Crystal & Method & Remark & Result \\
\hline
amorphous Mg0.6B0.4O1.2 on 4H-SiC & ML-r²SCAN with hybrid band edges & a learned potential made the glass; this method failed a lab check & ΔE$_{c}$ (Mg$_{0.6}$B$_{0.4}$O$_{1.2}$ relative to 4H-SiC) 1.21 eV \\
4H-SiC with an a-Pr$_{0.8}$Si$_{0.2}$O$_{1.6}$ overlayer & ML-r²SCAN with hybrid band edges & a learned potential made the glass; this method failed a lab check; 4f levels left out & ΔE$_{c}$ (Pr$_{0.8}$Si$_{0.2}$O$_{1.6}$ relative to 4H-SiC) 0.73 eV \\
SiGe$_{3}$ with an a-Nb$_{0.6}$Hf$_{0.4}$O$_{1.4}$N$_{0.6}$ overlayer & ML-r²SCAN with hybrid band edges & a learned potential made the glass; this method failed a lab check & ΔE$_{c}$ (Nb$_{0.6}$Hf$_{0.4}$O$_{1.4}$N$_{0.6}$ relative to SiGe$_{3}$) 0.51 eV \\
amorphous Ru0.6Zr0.4O2 on GaN & ML-r²SCAN with hybrid band edges & a learned potential made the glass; this method failed a lab check & ΔE$_{c}$ (Ru$_{0.6}$Zr$_{0.4}$O$_{2}$ relative to GaN) 0.47 eV \\
silicon with an a-Ga$_{0.9}$Sc$_{0.1}$O$_{1.5}$ overlayer & ML-r²SCAN with hybrid band edges & a learned potential made the glass; this method failed a lab check & ΔE$_{c}$ (Ga$_{0.9}$Sc$_{0.1}$O$_{1.5}$ relative to Si) -0.34 eV \\
1L tungsten disulfide with an a-Ga$_{0.9}$Y$_{0.1}$O$_{0.91}$N$_{0.39}$ overlayer & ML-r²SCAN with hybrid band edges & a learned potential made the glass; this method failed a lab check & ΔE$_{c}$ (Ga$_{0.9}$Y$_{0.1}$O$_{0.91}$N$_{0.39}$ relative to WS$_{2}$) 0.17 eV \\
AlGaAs$_{2}$ with an a-Si$_{2}$Tb$_{2}$O$_{7}$ overlayer & ML-r²SCAN with hybrid band edges & a learned potential made the glass; this method failed a lab check; 4f levels left out & ΔE$_{c}$ (Si$_{2}$Tb$_{2}$O$_{7}$ relative to AlGaAs$_{2}$) 1.90 eV \\
indium phosphide with an a-Hf$_{2}$Sc$_{2}$O$_{7}$ overlayer & ML-r²SCAN with hybrid band edges & a learned potential made the glass; this method failed a lab check & ΔE$_{c}$ (Hf$_{2}$Sc$_{2}$O$_{7}$ relative to InP) 2.64 eV \\